Estimated by a model fitted to DFT

{"formula": "tetragonal SrTiO3", "case": "nearest-neighbour configuration of Be on the Ti sublattice and an empty Ti lattice site", "xc": "ML-HSE06", "remark": "shallow levels aren't counted", "thermodynamic charge transition level (0/-2) from the valence band [eV]": 1.08}
{"formula": "wurtzite BeO", "case": "Si on O's site next to Zr on Be's site", "xc": "ML-estimated HSE06", "remark": "shallow levels aren't counted", "+5/+4 ionization level above the VBM [eV]": 1.26}
{"formula": "alpha-quartz GeO2", "sg": "P3121", "case": "substitutional C on the O site directly beside Br at a site normally held by O", "xc": "estimated HSE06", "remark": "shallow levels aren't counted", "ε(+3/+2) referenced to the valence band edge [eV]": 1.6}
{"formula": "hexagonal BN", "case": "Ta on B's site next to interstitial K", "xc": "ML-predicted HSE06", "remark": "shallow levels aren't counted", "transition level above valence band (+2/+1) [eV]": 2.09}
{"formula": "anatase TiO2", "sg": "I41/amd", "case": "W on Ti's site next to Y on Ti's site", "xc": "ML-estimated HSE06", "remark": "shallow levels aren't counted", "(0/-1) level measured from the valence band maximum [eV]": 3.64}
{"formula": "HfO2", "sg": "Pca21", "case": "nearest-neighbor pair of Mg substituting for Hf and Lu replacing a Hf atom", "xc": "ML-predicted HSE06", "remark": "shallow levels aren't counted", "transition level above valence band (-1/-3) [eV]": 1.57}
{"formula": "hafnon (HfSiO4)", "case": "K on Si's site next to interstitial Cu", "xc": "estimated HSE06", "remark": "shallow levels aren't counted", "transition level above valence band (+2/+1) [eV]": 0.85}
{"formula": "α-quartz SiO2", "case": "Ag_Si substitution paired with C replacing a Si atom", "xc": "surrogate HSE06", "remark": "shallow levels aren't counted", "ε(-1/-2) referenced to the valence band edge [eV]": 3.34}
{"formula": "Hf0.5Zr0.5O2 in hafnia's polar orthorhombic form, with Hf and Zr in alternate (001) planes", "case": "Ba on Zr's site next to La on Hf's site", "xc": "ML-predicted HSE06", "remark": "shallow levels aren't counted", "energy of the -1/-3 transition above the valence band top [eV]": 1.7}
{"formula": "rock-salt MgO", "case": "nearest-neighbor pair of a Zr atom occupying a Mg site and Nb on the Mg site", "xc": "estimated HSE06", "remark": "shallow levels aren't counted", "thermodynamic charge transition level (+2/+1) from the valence band [eV]": 4.71}
{"formula": "wurtzite GaN", "case": "nearest-neighbor pair of a Be atom at an interstitial site and S on the N site", "xc": "ML-estimated HSE06", "remark": "shallow levels aren't counted", "transition level above valence band (+3/+1) [eV]": 2.82}
{"formula": "rutile SnO2", "case": "Li_Sn-Li_Sn pair", "xc": "surrogate HSE06", "remark": "shallow levels aren't counted", "-2/-3 level relative to the VBM [eV]": 2.18}
{"formula": "beta-Ga2O3", "sg": "C2/m", "case": "nearest-neighbor pair of indium on the gallium site and carbon replacing a gallium atom", "xc": "ML-estimated HSE06", "remark": "shallow levels aren't counted", "+2/+1 thermodynamic level (from VBM) [eV]": 0.43}
{"formula": "diamond", "case": "B substituting for C next to In substituting for C", "xc": "ML-HSE06", "remark": "shallow levels aren't counted", "ε(+1/0) referenced to the valence band edge [eV]": 0.7}
{"formula": "zinc-blende InP", "sg": "F-43m", "case": "germanium at an indium site beside chlorine substituting for phosphorus", "xc": "ML-HSE06", "remark": "shallow levels aren't counted", "(+3/+2) level measured from the valence band maximum [eV]": 0.44}
{"formula": "zinc-blende AlAs", "case": "P at a site normally held by As paired with Mo occupying one Al site at nearest-neighbour distance", "xc": "ML-estimated HSE06", "remark": "shallow levels aren't counted", "transition level above valence band (0/-1) [eV]": 1.75}